Estimates for ideal, clean interfaces

Q: What does ML-r2SCAN+rVV10 give for K(100) [Im-3m] deposited on TiIr3(100) [Pm-3m]?
A: The separation work is 1.55 J m-2.

Q: What does ML-r2SCAN+rVV10 give for I4/mmm Pt2Si(100) on I-42d AgGaS2(101) (remark: this method failed a lab check: work of separation)?
A: The separation work is 1.33 J m-2.

Q: What does ML-r2SCAN+rVV10 give for CuGaS2(101) [I-42d] deposited on SrGeTeO6(0001) [P312]?
A: The separation work is 0.47 J m-2.

Q: What does ML-r2SCAN+rVV10 give for V3B4(001) [Immm] deposited on Ti2AlC(0001) [P63/mmc]?
A: The separation work is 4.43 J m-2.